Estimated by a model fitted to DFT

Formula & Method & Remark & Work of separation [J/m²] \\
\hline
Ca₂SiO₄(010) [Pnma] covered by Mo₂N(101) [I4₁/amd] & ML-predicted r2SCAN+rVV10 & this method failed a lab check: work of separation & 1.8 \\
Ti₃AlC₂(0001) [P6₃/mmc] covered by Ir₃Si(101) [I4/mcm] & ML-predicted r2SCAN+rVV10 & - & 6.24 \\
YH₂(111) [Fm3̄m] covered by MoTe₂(001) [P2₁/m] & ML-predicted r2SCAN+rVV10 & - & 1.31 \\
BN(111)A [F4̄3m] covered by Ni₃C(011̄2) [R3̄c] & ML-predicted r2SCAN+rVV10 & this method failed a lab check: work of separation & 3.16 \\
Fm-3m Pt(111) on I4/mcm W5Si3(101) & ML-predicted r2SCAN+rVV10 & - & 4.77 \\
VN(100) [Fm3̄m] covered by ScPt(110) [Pm3̄m] & ML-predicted r2SCAN+rVV10 & - & 2.08 \\
AlSb(110) [F4̄3m] covered by Cs₂TeCl₆(110) [Fm3̄m] & ML-predicted r2SCAN+rVV10 & - & 0.74 \\
Bi₂MgO₆(110) [P4₂/mnm] covered by BaTiO₃(110) [P4mm] & ML-predicted r2SCAN+rVV10 & - & 1.71 \\
GeSe(100) [Pnma] covered by AgCu₂PS₄(010) [Pmn2₁] & ML-predicted r2SCAN+rVV10 & - & 0.33 \\
P4/mmm TiAlN2(001) [rock salt (100)] on Fm-3m NaF(100) & ML-predicted r2SCAN+rVV10 & this method failed a lab check: work of separation & 0.64 \\
Ti₃Se₄(101̄0) [P6₃/m] covered by Nb₃Si₂(110) [P4/mbm] & ML-predicted r2SCAN+rVV10 & - & 2.9 \\
Li₂PdO₂(001) [Immm] covered by Rb₂TeCl₆(111) [Fm3̄m] & ML-predicted r2SCAN+rVV10 & - & 0.38 \\
RhTe(101̄0) [P6₃/mmc] covered by Pt₃Te₄(0001) [R3̄m] & ML-predicted r2SCAN+rVV10 & - & 0.42 \\
RuO₂(110) [P4₂/mnm] covered by Zr₅Te₄(110) [I4/m] & ML-predicted r2SCAN+rVV10 & - & 2.41 \\
MgAl₂O₄(111) [Fd3̄m] covered by Na(111) [Im3̄m] & ML-predicted r2SCAN+rVV10 & this method failed a lab check: work of separation & 2.06 \\
LaAsTe(001) [Pnma] covered by BeO(101̄0) [P6₃mc] & ML-predicted r2SCAN+rVV10 & - & 0.91 \\
SrZrN₂(101̄4) [R3̄m] covered by PtS(101) [P4₂/mmc] & ML-predicted r2SCAN+rVV10 & - & 1.4 \\
Cc Ga2Se3(010) on Cmcm AgCuS(110) & ML-predicted r2SCAN+rVV10 & - & 0.55 \\
CsCl(100) [Pm3̄m] covered by Ho(101̄0) [P6₃/mmc] & ML-predicted r2SCAN+rVV10 & this method failed a lab check: work of separation & 0.49 \\
RuAl(110) bonded to SiC(101̄0) (4H structure) & ML-predicted r2SCAN+rVV10 & this method failed its lab check & 3.3 \\
Li(110) bonded to HfO₂(110) (polar orthorhombic hafnia structure) & ML-predicted r2SCAN+rVV10 & this method failed a lab check: a work of adhesion's change between two substrates & 1.61 \\
YNiSb(110) [F4̄3m] covered by CoPt(100) [P4/mmm] & ML-predicted r2SCAN+rVV10 & this method failed a lab check: work of separation & 3.3 \\
Te₂O₅(001) [P2₁] covered by PdCu₃(111) [Pm3̄m] & ML-predicted r2SCAN+rVV10 & this method failed a lab check: work of separation & 1.22 \\
Fm-3m RbI(110) on Fd-3m Y2Ti2O7(110) & ML-predicted r2SCAN+rVV10 & - & 0.51 \\
NaBr(100) [Fm3̄m] covered by Ta₂GaC(0001) [P6₃/mmc] & ML-predicted r2SCAN+rVV10 & this method failed a lab check: work of separation & 0.48 \\
P63/m Nb3Se4(10-10) on P4/mmm CuAu(110) & ML-predicted r2SCAN+rVV10 & - & 1.52 \\
Er(101̄0) [P6₃/mmc] covered by ThN(111) [Fm3̄m] & ML-predicted r2SCAN+rVV10 & - & 3.05 \\
Al3Sc(111) on Ti-ended Ti2AlN(0001) (211 MAX structure) & ML-predicted r2SCAN+rVV10 & this method has passed no lab check, and failed one on pairs that react & 3.82 \\
Im-3m Li(110) on I4/mcm Zr2Ni(110) & ML-predicted r2SCAN+rVV10 & - & 1.87 \\
FeNi₃(100) [Pm3̄m] covered by K(100) [Im3̄m] & ML-predicted r2SCAN+rVV10 & - & 1.1 \\
Ta₅B₆(010) [Cmmm] covered by LaSb(100) [Fm3̄m] & ML-predicted r2SCAN+rVV10 & - & 2.3 \\
IrSi(011) [Pnma] covered by Pt₃Te₄(0001) [R3̄m] & ML-predicted r2SCAN+rVV10 & - & 1.13 \\